- Sc3CoC4/O-terminated diamond(100) Schottky contact: ML-r2SCAN with HSE06 band edges (remark: this method failed a lab check) n-type Schottky barrier 3.64 eV